Estimates, from a fitted model

Columns: ML-estimated energy gap [electron-volts]; ML-estimated formation enthalpy [eV/atom]; ML-estimated volume per atom [Å³]; ML-estimated highest zone-center phonon frequency [cm-1]; ML-estimated bulk modulus [GPa]
Li0.95B0.05NaSO4 = 7.59 -2.10 11.96 1271 41
Tb4Se3Te4 = 0.72 -1.71 27.9 189 58
In0.4P0.5Ga0.5As0.6 = 1.34 -0.38 23.5 360 70
rubidium zinc selenide (Rb2ZnSe2) = 3.39 -1.23 32.4 217 22
aluminum iron oxide (Al1.9Fe0.1O3) = 4.67 -3.37 9.06 844 230
NiH6C2 = 3.90 -0.04 7.91 3152 20
Al1.84Fe0.16O3 = 4.41 -3.32 9.22 855 230
Sm2Ge2Se7 = 1.54 -1.16 26.2 297 43
MoTb3O6F3 = 3.27 -3.51 12.79 881 130
Na3Tm2CrClO7 = 2.53 -2.67 14.88 857 66
lithium praseodymium dysprosium antimonide (Li9Pr2DySb6) = 0.48 -0.90 21.8 339 45
LiRb2TmBr6 = 5.68 -2.11 32.3 225 18
Si0.9Sn0.1 = 0.88 -0.01 21.2 511 90
AlBa2SbS5 = 2.66 -1.58 26.9 479 37
Ag3SBr0.3I0.7 = 1.01 -0.20 23.0 288 44
zinc hafnium sulfide (ZnHfS3) (Pnma) = 2.25 -1.44 21.0 378 56
AgV2I3O13 (Ima2) = 2.01 -1.02 14.36 973 43
Y0.3Yb0.7O1.4H0.2 = 3.20 -3.42 12.85 1062 130
CuBaPSe3 = 2.04 -0.93 25.9 384 36
Ag3In2PrSrS7 = 1.90 -1.08 22.6 320 57
Sr2InHoSe5 = 2.33 -1.79 27.5 243 46
Ag2GeO2Se = 1.62 -0.78 17.58 682 59
potassium sodium cadmium sulfide (KNaCdS2) = 2.86 -1.14 25.1 286 31
AgGdSeS = 1.95 -1.45 23.5 267 59
barium praseodymium silver telluride (BaPrAgTe3) (Pnma) = 1.45 -1.44 33.0 147 37
potassium lithium titanium oxide (K2Li2TiO4) = 5.13 -2.51 14.03 777 50
MgAlGa0.95In0.05Te4 = 1.92 -0.67 31.3 326 31
Co8WV2O16 = 1.89 -1.74 10.83 832 150
CrC3N3 = 2.99 0.23 15.51 2479 28
Ca0.98K0.02O = 7.04 -3.28 13.96 327 110
BaLiAs = 1.31 -1.11 26.9 333 37
RuCa2Si4O12 = 2.71 -2.95 11.82 1117 110